Surrogate-model predictions

At the estimated HSE06 level, Ge on Si's site next to a vacancy of Si in diamond cubic Si [Fd-3m] shows a binding energy when E_F lies at the conduction band's bottom of 0.39 eV.

According to ML-predicted HSE06, a nearest-neighbor pair of a Ga_i interstitial and a F atom occupying an O site in β-Ga2O3 has a pair binding energy (F_O(+1) + Ga_i(+3) → F_O–Ga_i(+4)) of -1.16 eV.